Estimates, from a fitted model

For each compound: ML-estimated elastic constant c13 [GPa]; ML-estimated bulk modulus B [gigapascals]; ML-estimated Debye temperature [kelvin]
Ba3La2Mg12 | 16.9, 28.8, 240
Nd2Pt3 | 98, 126, 210